Machine-learning estimates, not calculations

ML-estimated HSE06 gives manganese substituting for aluminum next to phosphorus in place of one aluminum atom in wurtzite AlN (P63mc) a binding energy (positive if they attract) (Fermi level at the valence band's top) of -1.49 eV.

ML-estimated HSE06 predicts that a complex of K replacing an In atom and an extra, interstitial F atom in zinc-blende InP has a binding energy (positive if they attract) (K_In(-2) + F_i(-1) → K_In–F_i(-3)) of -0.09 eV.

ML-estimated HSE06 predicts that As on Si's site next to interstitial Na in 4H-SiC (remark: shallow levels aren't counted) has a location of ε(+2/0) above the valence band edge of 2.74 eV.

ML-predicted HSE06 gives boron replacing an indium atom paired with interstitial indium in CuAu-I ordered InGaAs2 (P-4m2) (an ordered alloy) a binding energy (positive if they attract) (Fermi level at the conduction band's bottom) of 0.93 eV.

surrogate r2SCAN predicts that interstitial Ge diffusion in Si (Fd-3m) (diamond-cubic, charge -2) has a diffusion barrier of 0.81 eV.

surrogate r2SCAN gives the F_O–V_O complex carrying total charge +1 in Sc2O3 (Ia-3) (bixbyite) a migration enthalpy of 2.28 eV.

ML-HSE06 gives Be on Si's site next to Ge on Si's site in α-quartz SiO2 a binding energy in the neutral charge state of 0.27 eV.

estimated HSE06 gives the Mn interstitial with charge +3 in rock-salt MgO a migration barrier of 1 eV.

ML-estimated HSE06 gives the Re_B–V_B complex, q = -1 in BAs (zinc-blende) a kinetic barrier to long-range diffusion of 3.65 eV.

estimated HSE06 predicts that one Sc atom in place of a host Zr atom in the first coordination shell of one As atom in place of a host O atom in monoclinic ZrO2 has a defect-pair binding energy for As_O(+2) + Sc_Zr(-1) → As_O–Sc_Zr(+1) of 0.89 eV.

ML-predicted HSE06 gives a complex of Ag in place of one B atom and As on the B site in bulk hexagonal BN (remark: shallow levels aren't counted) a -1/-2 level below the conduction band minimum of 1.26 eV.

ML-estimated HSE06 predicts that a Ga_C substitution paired with an O_C substitution in diamond has a binding energy (positive if they attract) (Fermi level at the conduction band's bottom) of 2.4 eV.

ML-HSE06 gives Cl on N's site next to Sn on Ga's site in wurtzite GaN a defect-pair binding energy for Cl_N(+2) + Sn_Ga(+1) → Cl_N–Sn_Ga(+3) of -1.42 eV.

surrogate r2SCAN predicts that Se(O) diffusing via V(O), q = 0 in HfSiO4 (I41/amd) (zircon-type) has a rate-limiting migration barrier of 4.1 eV.

ML-estimated r2SCAN predicts that interstitial tin diffusion in CdTe (F-43m) (zinc-blende, charge +4) has a hopping barrier for long-range diffusion of 1.3 eV.

ML-predicted HSE06 gives Be on Sn's site next to N on O's site in rutile SnO2 a binding energy for all-neutral constituents of 1.75 eV.

ML-r2SCAN predicts that the -2 state of the Hf_Zn-V_Zn pair in ZnSe (zinc-blende) has a migration barrier of 1.68 eV.

surrogate HSE06 gives nitrogen migration by the interstitial mechanism in LaAlO3 (R-3c) (rhombohedral, charge -1) a rate-limiting migration barrier of 1.4 eV.

ML-HSE06 predicts that the Cu_Ge-S_O complex in alpha-quartz GeO2 has a binding energy in the neutral charge state of 3.5 eV.

ML-estimated HSE06 gives an interstitial C atom next to a single Ag atom replacing Zr in Hf0.5Zr0.5O2 in hafnia's polar orthorhombic form, with Hf and Zr in alternate (001) planes a binding energy for all-neutral constituents of 7.06 eV.

ML-estimated r2SCAN gives Ga migration by the vacancy mechanism in ZnS (F-43m) (zinc-blende, on S's site, paired with a vacancy of S, charge -1) an energy barrier for diffusion (excluding formation) of 2.51 eV.

ML-r2SCAN predicts that interstitial N diffusion in GaP (F-43m) (zinc-blende, charge 0) has a long-range migration barrier of 1.31 eV.

ML-estimated r2SCAN predicts that Li_Ti–V_Ti pair in TiN (Fm-3m) (rock-salt) has a migration barrier of 3.14 eV.

ML-estimated HSE06 predicts that a Fe atom occupying a Mo site next to Si in place of one Mo atom in 2H-MoS2 (P63/mmc) (remark: shallow levels aren't counted) has a ε(-1/-2) above the valence band maximum of 0.9 eV.

estimated HSE06 predicts that a complex of a single Sn atom replacing Hf and Te occupying one O site at nearest-neighbour separation in monoclinic HfO2 (remark: shallow levels aren't counted) has a location of ε(+2/0) above the valence band edge of 1.89 eV.

ML-HSE06 predicts that Nb substituting for Zn next to W substituting for Ga in crystalline InGaZnO4, with Ga and Zn ordered in rows has a pair binding energy (Nb_Zn(+3) + W_Ga(+3) → Nb_Zn–W_Ga(+6)) of -2.06 eV.

ML-predicted HSE06 predicts that a Ba_Si substitution next to an O vacancy in zircon-type ZrSiO4 has a binding energy (positive if they attract) (between neutral defects) of 6.76 eV.

estimated r2SCAN gives Sb_Al + V_Al complex [-1] in θ-Al2O3 an activation energy for migration of 3.03 eV.

ML-predicted HSE06 gives the Mo_Ga substitutional defect in the first coordination shell of S on the O sublattice in β-Ga2O3 (remark: shallow levels aren't counted) a +5/+3 charge-state transition energy above the VBM of 0.88 eV.

estimated HSE06 gives a complex of Al at a site normally held by Zn and C on the Zn sublattice at nearest-neighbour separation in ZnTe (F-43m) (remark: shallow levels aren't counted) a E(+3/+1) − E_VBM of 0.48 eV.

ML-predicted HSE06 gives C on the Y sublattice with an empty Y lattice site as its nearest neighbour in bixbyite Y2O3 (remark: shallow levels aren't counted) a location of ε(-4/-6) above the valence band edge of 5.48 eV.

ML-estimated HSE06 gives a single N atom replacing Si in the first coordination shell of F at a site normally held by Si in zinc-blende SiGe (F-43m) (an ordered alloy) (remark: shallow levels aren't counted) a position of the -1/-2 level above the VBM of 1.04 eV.